AgHgSBr (space group Pna2<sub>1</sub>)
functional: ML-r2SCAN+rVV10
second-order elastic constant C<sub>66</sub>: 7.3 GPa

CaCu<sub>5</sub>As<sub>2</sub> (space group Immm)
functional: ML-DFT (r2SCAN)
second-order elastic constant C<sub>66</sub>: 33.5 GPa